crystal; space group; system; method; remark; ε(+/0) − Ev [eV]
Bi6B6P6O29F8; P-1, triclinic; point defect Si_B; ML-HSE06; further charges may be stable; 4.5
YKTe2; P-31c, trigonal; point defect I_Te; ML-r2SCAN+rVV10 with HSE06 band edges; further charges may be stable; 1.9
Au2O3; Fdd2; interstitial H; ML-HSE06; further charges may be stable; 1.9
Ga2Se3; Cc, monoclinic; point defect V_Se; ML-DD-RSH-CAM; further charges may be stable; 0.7
ordered Sr0.8Ca0.2O; I4/m, tetragonal; point defect La_Ca; ML-HSE06; further charges may be stable; 4.9
La4CrOSe6; Pmn21; Cl on O's site; ML-HSE06; further charges may be stable; 1.6
BiVO4; I-42m, tetragonal; point defect v_O; ML-HSE06; further charges may be stable; 3.4
BaZrSb2O6; P-3m1; O vacancy; ML-r2SCAN with HSE06 band edges; further charges may be stable; 1.9